GaCrMo2O8 (Immm) by ML-r²SCAN+U, with HSE06's ε∞ => static dielectric constant κ 24.7
Ca10Ga9Bi3P18 (P1) by ML-DFT (r2SCAN) => static dielectric constant κ 21.3
YTiNbO6 (C2) by ML-DFT (r2SCAN) => static dielectric constant κ 28.0
PtTi2O6 (Pnna) by ML-DFT (r2SCAN) => static dielectric constant κ 43.5
YCoTeO6 (P312) by ML-r²SCAN+U => static dielectric constant κ 11.7
AlNbN2 (P6_3mc) by ML-DFT (r2SCAN) => static dielectric constant κ 18.5
Fr4SiO4 (P2_1/c) by ML-DFT (r2SCAN) => static dielectric constant κ 11.4
As3IrSe6O3 (Pc) by ML-r²SCAN+U and HSE06 => static dielectric constant κ 8.6
SrCaPo2 (R-3m) by ML-r²SCAN and r²SCAN+rVV10 => static dielectric constant κ 11.8
KNpV2O8 (R-3c) by ML-DFT (r2SCAN) => static dielectric constant κ 9.9
RbAgSe2 (P4/mbm) by ML-r²SCAN and r²SCAN+rVV10 => static dielectric constant κ 9.3
La3Al5SiO14 (P3) by ML-r²SCANh => static dielectric constant κ 17.2
K6Ni3Pb3S8O4 (P42_12) by ML-r²SCAN+U, with HSE06's ε∞ => static dielectric constant κ 11.6
AgMgTlF6 (P-31c) by ML-DFT (r2SCAN) => static dielectric constant κ 7.1
Nd4Fe3O8 (I4/mmm) by ML-r²SCAN+U and PBEsol+U => static dielectric constant κ 26.8
Hf2WO6 (P-1) by ML-r²SCAN+U and HSE06 => static dielectric constant κ 18.9